Machine-learning estimates, not calculations

formula & space group & system & method & remark & result \\
\hline
ZrHfO$_{4}$ & Pc & $\mathrm{Ca_{Hf}}$–$\mathrm{V_{O}}$ center, modeled as an ordered alloy & ML-HSE06 & shallow levels aren't counted & (2-/4-) thermodynamic transition level above the valence band edge 5.39 eV \\
Si3N4 & P63/m & Pd migration by the interstitial mechanism, β-phase, charge +2 & estimated r2SCAN & - & migration barrier 0.39 eV \\